Throughout this document, values are a machine-learned model's estimates of what the named functional would produce, not calculations or measurements. Some random noise has been added.

Estimated segregation energy (minimum dopant energy over interface sites minus its energy within the semiconductor) for an extra Fe atom between lattice sites located at the SiGe(110)/ZrGe2 boundary (remark: an idealized interface) (surrogate r²SCAN): -1.53 eV.
What does surrogate HSE give for the Eb (neutral pair from neutral constituents, energy cost of separating the pair) of Br on P's site next to Sb on P's site in zinc-blende GaP (F-43m)? 0.6 eV.
This section concerns the interface between Ir(111) and Na2O(111) containing O at a coverage of 0.22 ML (remark: not checked against measurements), whose work of separation (relaxed, with the impurity staying on whichever surface gives the lower energy) in surrogate r²SCAN is 0.4 J/m^2.
For Rh(111) on α-cristobalite-type SiO2(111) with H at an areal density of 4.8 nm^-2 between them (remark: not checked against measurements), the work of separation after relaxation at the surrogate r²SCAN level of theory is 0.6 J/m^2.
The surrogate r²SCAN number for the bulk-to-interface segregation energy of the Sb-on-Si substitution at the boundary between Si(001) and a film of NbS (remark: an idealized interface) is -1.4 eV.
Our surrogate r²SCAN estimate of the segregation energy per atom (most stable interface position minus a position inside the semiconductor) for the Hf/Ge(110) interface with Sn on a host lattice site (remark: an idealized interface) is -0.9 eV.
